Machine-learning estimates, not calculations

diamond cubic Si, S at a Si site paired with an Y atom occupying a Si site
functional: ML-HSE06
energy lowering upon pairing, S_Si(0) + Y_Si(-1) → S_Si–Y_Si(-1): 1.5 eV

monoclinic HfO2, La on Hf's site next to interstitial Na
functional: ML-estimated HSE06
remark: shallow levels aren't counted
+2/+1 level below the conduction band minimum: 5.49 eV

α-Al2O3, complex of As in place of one Al atom and substitutional Mn on the Al sublattice
functional: surrogate HSE06
remark: shallow levels aren't counted
-1/-3 thermodynamic level below the CBM: 1.76 eV

ZrSiO4, Sb atom at an interstitial site, q = +5, zircon-type
functional: ML-r2SCAN
long-range migration barrier: 2.2 eV

4H-SiC, Sn at a site normally held by C immediately neighbouring S on the C sublattice
functional: surrogate HSE06
binding energy (positive if they attract) (Fermi level at the conduction band's bottom): 0.06 eV

alpha-CaF2, Cl interstitial paired with a Ni_i interstitial
functional: ML-estimated HSE06
fixed-charge binding energy (q = 0): 1.04 eV

zinc-blende CdTe, first-neighbour pair formed by the Ni interstitial and the Li-on-Cd substitution
functional: ML-estimated HSE06
charge-neutral pair binding energy: 1.08 eV

ZnO, Ga(O) diffusing via V(O) with charge +1, wurtzite
functional: ML-predicted r2SCAN
migration barrier: 2.22 eV